Machine-learning estimates, not calculations

{"compound": "Si", "system": "defect pair of tellurium at a substitutional site and vanadium at a substitutional site", "method": "ML-HSE", "binding energy (positive = bound) for E_F = E_v + E_g/2 [eV]": 1.36}
{"compound": "rhombohedral AlLaO₃", "space_group": "R3̄c", "system": "Cl_O-Fᵢ associate", "method": "ML-estimated HSE", "binding energy (positive = bound) for (Cl_O–Fᵢ) (q = +3) formed from Cl_O (q = +2) + Fᵢ (q = +1) [eV]": 0.98}
{"compound": "m-O₂Zr", "system": "Ge_Zr-Nᵢ associate", "method": "ML-estimated HSE", "binding energy (positive = bound) for (Ge_Zr–Nᵢ) (q = +1) formed from Ge_Zr (q = 0) + Nᵢ (q = +1) [eV]": 0.96}
{"compound": "Ge", "system": "defect pair of vanadium at a substitutional site and an oxygen interstitial defect", "method": "surrogate HSE", "binding energy (positive = bound) for p-type limit, E_F = E_v [eV]": 0.65}
{"compound": "OZn", "system": "Be_Zn-Li_Zn associate", "method": "surrogate HSE", "binding energy (positive = bound) for (Be_Zn–Li_Zn) (q = -1) formed from Be_Zn (q = 0) + Li_Zn (q = -1) [eV]": 0.03}
{"compound": "Cu₂O", "space_group": "Pn3̄m", "system": "As_Cu-Cl_O associate", "method": "surrogate HSE", "binding energy (positive = bound) for (As_Cu–Cl_O) (q = -1) formed from As_Cu (q = 0) + Cl_O (q = -1) [eV]": 0.54}
{"compound": "cubic O₃Y₂", "space_group": "Ia3̄", "system": "La_Y-Oᵢ associate", "method": "ML-predicted HSE", "binding energy (positive = bound) for (La_Y–Oᵢ) (q = -2) formed from La_Y (q = 0) + Oᵢ (q = -2) [eV]": 0.15}
{"compound": "ordered Hf₀.₅Zr₀.₅O₂", "space_group": "Pc", "system": "Ga_Zr-Ge_Hf associate, an ordered alloy", "method": "estimated HSE", "binding energy (positive = bound) for (Ga_Zr–Ge_Hf) (q = +1) formed from Ga_Zr (q = 0) + Ge_Hf (q = +1) [eV]": 0.44}
{"compound": "zinc-blende ZnSe", "space_group": "F-43m", "system": "Ca on Zn's site next to Si on Zn's site", "method": "surrogate HSE", "binding energy (positive = bound) for (Ca_Zn–Si_Zn) (q = +2) formed from Ca_Zn (q = 0) + Si_Zn (q = +2) [eV]": 0.19}
{"compound": "2H-MoS₂", "system": "Ti_Mo-Zn_Mo associate", "method": "ML-predicted HSE", "binding energy (positive = bound) for (Ti_Mo–Zn_Mo) (q = -1) formed from Ti_Mo (q = -1) + Zn_Mo (q = 0) [eV]": 0.61}
{"compound": "monoclinic HfO₂", "space_group": "P2₁/c", "system": "C_Hf-Coᵢ associate", "method": "ML-estimated HSE", "binding energy (positive = bound) for n-type limit, E_F = E_c [eV]": 2.37}
{"compound": "β-N₄Si₃", "system": "Na_Si-Sn_Si associate", "method": "ML-HSE", "binding energy (positive = bound) for (Na_Si–Sn_Si) (q = 0) formed from Na_Si (q = 0) + Sn_Si (q = 0) [eV]": 0.34}